Machine-learning estimates, not calculations

| Formula | Space group | System | Method | Remark | Result |
|---|---|---|---|---|---|
| 3C-SiC | F-43m, No. 216 | V(C)-mediated S(C) diffusion, 2- charge state | ML-r²SCAN | - | migration barrier 4.05 eV |
| monoclinic HfO2 | P21/c | interstitial Na next to interstitial O | ML-predicted HSE | shallow levels aren't counted | (+/−) level relative to the valence band maximum 2.14 eV |